| compound | symmetry | method | compression modulus [GPa] |
|---|---|---|---|
| ScPtCuGa intermetallic | F-43m, no. 216 | ML-DFT-r2SCAN | 144 |
| tantalum antimonide TaSb | Pnma, no. 62 | ML-DFT-r2SCAN | 132 |
| ZrZn3Cu9Ag15 | P-6m2 | ML-DFT-r2SCAN | 119 |
| CsNaAl2Te2S2 | C2/m, no. 12 | ML-r²SCAN+rVV10 | 18.8 |
| Zr2Si2SbTe | P21/m, no. 11 | ML-DFT-r2SCAN | 101 |
| barium thorium tin sulfide Ba2Th6SnS15 | Cc, no. 9 | ML-DFT-r2SCAN | 61 |
| palladium magnesium iridium germanide Pd2MgIr4Ge3 | P-4m2, no. 115 | ML-DFT-r2SCAN | 205 |
| radium neodymium silver sulfide RaNdAgS3 | Cmcm, no. 63 | ML-r²SCAN+rVV10 | 53 |